{"formula": "Au5Pt2Y4", "sg": "No. 10", "xc": "ML-r²SCAN", "interband part of Im ε(ω) at a photon energy of 1 eV": 32.4}
{"formula": "Pd2NiCo6GaAl2", "sg": "No. 111", "xc": "ML-r²SCAN", "C44 [GPa]": 115.7}
{"formula": "InHf2N", "sg": "No. 166", "xc": "ML-r²SCAN", "C33 [GPa]": 240}
{"formula": "Zr2Si3Al3", "sg": "No. 47", "xc": "ML-r²SCAN", "Re ε_r at 633 nm wavelength": -5.2}